Crystal & Space group & Method & Remark & Result \\
\hline
Ca3ScAlSb4 & Pnma & ML-r2SCAN & - & electronic permittivity 11.0 \\
triclinic TiFe3W2O9 & P-1 & ML-r2SCAN+U & without LO-TO splitting & highest zone-center phonon 746 cm⁻¹ \\